Machine-learning estimates, not calculations

Crystal  Functional  Remark  Interfacial work of separation [J/m2]
Nb3B2 (100) [P4/mbm]/Al (111) [Fm-3m] interface  surrogate r2SCAN+rVV10  -  3.75
Zr (10-11) [P63/mmc]/SrGa2Te4 (010) [Cccm] interface  surrogate r2SCAN+rVV10  this method failed a lab check: work of separation  1.65
CaF2 (111) [Fm-3m]/Mg2V2O7 (001) [P-1] interface  surrogate r2SCAN+rVV10  -  0.95
SrHg (111) [Pm-3m]/TaS2 (0001) [P63/mmc] interface  surrogate r2SCAN+rVV10  -  1.83
Nb4AlC3 (0001) [P63/mmc]/Ag3Sn (100) [Pmmn] interface  surrogate r2SCAN+rVV10  -  3.55
HfSiO4 (101) [I41/amd]/ZrO2 (100) [P42/nmc] interface  surrogate r2SCAN+rVV10  -  2.31
interface between Al (111) and AlF3 (10−10) (rhombohedral trifluoride structure)  surrogate r2SCAN+rVV10  this method failed a lab check: a work of adhesion's change between two substrates  0.29
Pt (100) [Fm-3m]/Zn2SnO4 (001) [Imma] [spinel (100)] interface  surrogate r2SCAN+rVV10  this method failed a lab check: work of separation  2.04
ThRh3 (100) [Pm-3m]/ZnSe2 (100) [Pa-3] interface  surrogate r2SCAN+rVV10  this method failed a lab check: work of separation  3.25
LaGa2 (0001) [P6/mmm]/HfGe2 (021) [Cmcm] interface  surrogate r2SCAN+rVV10  -  2.48
SrHg (110) [Pm-3m]/Sr3SnO (100) [Pm-3m] interface  surrogate r2SCAN+rVV10  -  1.15
Fm-3m Pd(100) on P213 CoSi(100)  surrogate r2SCAN+rVV10  -  3.97